# Properties predicted by machine learning for known or invented materials (not simulated directly)

C₄Li₂Ag₂O₄ (P2₁/c, No. 14) by ML-r²SCAN+rVV10 => elastic constant (C12) 27 GPa
Y₂Co₃NiAs₄ (P4̄m2, No. 115) by ML-r2SCAN => elastic constant (C12) 78 GPa
C₃H₆BiI₂NO₂ (C2/c, No. 15) by ML-r²SCAN+rVV10 => elastic constant (C12) 9 GPa
HfCr₂P (Cmcm, No. 63) by ML-r2SCAN => elastic constant (C12) 77 GPa